Calculated results with some random noise added

Within approximate HSE06, an O vacancy beside an Al atom occupying a La site in hexagonal La2O3 is found to have a charge-conserving binding energy for Al_La(-1) + v_O(0) → Al_La–v_O(-1) of 0.11 eV.
Within approximate HSE06, the P-on-Si substitution paired with one C atom in place of a host Si atom at nearest-neighbour distance in zinc-blende SiGe (space group F-43m) (an ordered alloy) (remark: C_Si–P_Si(+1) can rearrange into a lower defect; C_Si(0) can rearrange into a lower defect; P_Si(+1) can rearrange into a lower defect) is found to have a binding energy (positive if they attract) (C_Si(0) + P_Si(+1) → C_Si–P_Si(+1)) of 0.24 eV.
Within approximate HSE06, Al on Hf's site next to Lu on Hf's site in monoclinic HfO2 (space group P21/c) (remark: the host may rearrange around Al_Hf–Lu_Hf(+1); a lower state of Al_Hf–Lu_Hf(+1) may be missing; the host may rearrange around Al_Hf(+1)) is found to have a binding energy of the +1 complex of 1.22 eV.
Within approximate HSE06, Ti at a Hf site next to a vacant Hf site in HfSiO4 (space group I41/amd) (remark: Ti_Hf–v_Hf(-5) may not be converged; v_Hf(-4) may not be converged) is found to have a binding energy (attraction positive) for Ti_Hf(-1) + v_Hf(-4) → Ti_Hf–v_Hf(-5) of -1.4 eV.
Within approximate HSE06, one W atom in place of a host Hf atom immediately neighbouring the La-on-Hf substitution in Hf0.5Zr0.5O2 in hafnia's polar orthorhombic form, with Hf and Zr in alternate (001) planes (remark: some electrons of La_Hf–W_Hf(-5) may be the host's own; La_Hf–W_Hf(-5) may not be converged; some electrons of W_Hf(-6) may be the host's own; W_Hf(-6) may not be converged; the host may rearrange around W_Hf(-6)) is found to have a complex binding energy with E_F at the conduction band's bottom of 0.15 eV.
Within approximate HSE06, the Be_Si substitutional defect with B on the C sublattice as its nearest neighbour in 4H-SiC (remark: B_C–Be_Si can rearrange into a lower defect) is found to have a binding energy of the pair in charge state -2 of -0.22 eV.
Within approximate HSE06, Ga on Al's site next to Hf on Al's site in wurtzite AlN is found to have an association energy for Ga_Al(0) + Hf_Al(+1) → Ga_Al–Hf_Al(+1) of 0.02 eV.
Within approximate HSE06, Sn substituting for Zn adjacent to substitutional Cl on the O site in zincite (ZnO) is found to have a binding energy of the neutral pair of -0.29 eV.